Estimated by a model fitted to DFT

zinc-blende GaAs, Sb substituting for Ga paired with Y at a site normally held by Ga at nearest-neighbour distance; ML-predicted HSE06 (remark: shallow levels aren't counted); distance of the +2/+1 level below the conduction band: 0 eV
polar orthorhombic HfO2, complex of a vacancy on the O site and interstitial Cu; ML-estimated HSE06 (remark: shallow levels aren't counted); charge transition level (-2/-3) below the conduction band minimum: 0.62 eV
elemental silicon (Si), vanadium at an interstitial site neighboring vanadium at an interstitial site; surrogate HSE06 (remark: shallow levels aren't counted); (+1/0) donor level below the conduction band: 0.41 eV
sinoite (Si2N2O), 1NN complex of As substituting for Si with the S_N substitutional defect; estimated HSE06 (remark: shallow levels aren't counted); CBM-referenced depth of ε(0/-2): 1.32 eV
quartz-type GeO2, C in place of one O atom next to Hf on the Ge site; ML-predicted HSE06 (remark: shallow levels aren't counted); distance of the 0/-1 level below the conduction band: 1.64 eV
alpha-quartz SiO2 (P3221), 1NN complex of the As_O substitutional defect with the Fe-on-Si substitution; ML-HSE06 (remark: shallow levels aren't counted); -1/-2 thermodynamic level below the CBM: 1.92 eV
4H-silicon carbide (P63mc, no. 186), vanadium incorporated on the C sublattice paired with a vacancy on the C sublattice; estimated HSE06 hybrid DFT (remark: shallow levels aren't counted); transition level below conduction band (-1/-2): 0.3 eV
In0.5Ga0.5As, with In and Ga in alternate (001) planes (the real alloy is mostly random), interstitial N atom as a nearest neighbour of substitutional Si on the In site; ML-predicted HSE06 (remark: shallow levels aren't counted); transition level below conduction band (+1/0): 0.56 eV
2H-AlN, 1NN complex of one Fe atom in an interstitial position with the Al-on-N substitution; surrogate HSE06 (remark: shallow levels aren't counted); ε(+1/0) measured down from the conduction band edge: 2.2 eV
HfZrO4 (Pc), F substituting for O paired with Re substituting for Hf, an ordered alloy; surrogate HSE06 (remark: shallow levels aren't counted); +1/0 level below the conduction band minimum: 1.21 eV
zinc-blende ZnSe, nearest-neighbor pair of interstitial F and S substituting for Se; ML-estimated HSE06 (remark: shallow levels aren't counted); ε(+1/-1) measured down from the conduction band edge: 2.13 eV
diamond-cubic Ge (Fd-3m), Te in place of one Ge atom paired with a Co interstitial; ML-estimated HSE06 (remark: shallow levels aren't counted); +2/+1 level below the conduction band minimum: 0.26 eV
wurtzite BeO (P63mc), Cl_O-Mg_Be pair; estimated HSE06 (remark: shallow levels aren't counted); ε(+1/-1) measured down from the conduction band edge: 1.89 eV
BN (F-43m), complex of carbon on the boron site and a gallium atom occupying a boron site; ML-predicted HSE06 (remark: shallow levels aren't counted); CBM-referenced depth of ε(0/-1): 0.87 eV
α-Al2O3, Sb occupying one Al site next to one Sn atom in place of a host Al atom; estimated HSE06 (remark: shallow levels aren't counted); -1/-3 level below the conduction band minimum: 0.88 eV